mullite-type Bi2Al4O9 (010)/cubic InP (110) junction; ML-r²SCAN+rVV10; shortest distance across: 2.2 Å
orthorhombic TiGe2 (111)/cubic KCl (100) junction; ML-r²SCAN+rVV10; shortest distance across: 2.9 Å